Surrogate-model predictions for known or invented materials.

At the ML-r2SCAN+rVV10 level, a-La-As (38 at.% As, balance La) (remark: a learned potential made the glass) shows a Young's modulus (Y) of 46 GPa.